Predictions of a model fitted to DFT for possibly hypothetical materials (not simulated directly).

Calculations on a crystalline Zr3TiN4/HfSiO4 stack with ML-r2SCAN (remark: a learned potential made the glass; this method failed a lab check) yield an eWF of 3.7 eV.
With ML-r2SCAN, we obtain for the aluminum–calcium anti-site defect pair in calcium aluminum oxide CaAl2O6 (space group P-31m) (charge: 0) a close anti-site pair energy of 5.2 eV.
With ML-r²SCAN+U, we obtain for the lanthanum gallium fluoride LaGaF6 (space group P4/mbm) a predicted energy band gap of 7.1 eV.
With ML-r2SCAN, we obtain for a (100) slab of Cu3AsO4 (space group P1) a WF of 5.0 eV.
With ML-r²SCAN+U, we obtain for the strontium manganese gallium selenide Sr2MnGaSe6 (space group C2/m) a B0 of 49 GPa.
Calculations on CaThZnInNi10 (space group I4/mmm) with ML-r2SCAN yield a predicted energy band gap of 0.0 eV.
Calculations on a Mg vacancy defect in MgCdGe2P4 (space group I-4) with ML-DD-RSH-CAM (remark: further charges may be stable) yield a (0/-) level relative to the valence band maximum of 0.6 eV.
Calculations on a Na4OI2(001) (I4/mmm)/BiScO3(010) (Cc) junction, lattice match 2 with ML-r²SCAN+rVV10 (remark: this method failed a lab check) yield a work of separation W_sep of 0.4 J/m2.
Calculations on Fe2PdAg (space group I4/mmm) with ML-r²SCAN, quasi-harmonic to first order yield a mean linear thermal expansion coefficient at 300 K from r2SCAN of 15 ppm/K.
Calculations on CoPd2Ga intermetallic (space group I4/mmm) with ML-r2SCAN yield a predicted energy band gap of 0.0 eV.
Calculations on amorphous Si60Al40 oxynitride with 61% N with ML-r2SCAN (remark: a learned potential made the glass) yield a static relative permittivity of 8.
With ML-r²SCAN+rVV10, we obtain for amorphous Zr50Ge31La19 oxide (remark: a learned potential made the glass) an elastic modulus of 103 GPa.
Calculations on C2H5ClBr6PbS (space group P21/c) with ML-r²SCAN+rVV10 yield an electron effective mass m* of 1.2 mₑ.
Calculations on amorphous SiO2/HfO2 with a mixed-oxide dipole layer (75% Yb, 25% Al) with ML-r2SCAN (remark: a learned potential made the glass; this method failed a lab check; the HfO2 is largely crystalline) yield a shift in threshold voltage of -0.19 V.
Calculations on Zn19Hf11Zr8NbN40 (space group P2) with ML-r2SCAN yield a B0 of 193 GPa.
With ML-r²SCAN+rVV10, we obtain for Ba2AlO3Cl (space group P4/nmm) a modulus of rigidity (G) of 37 GPa.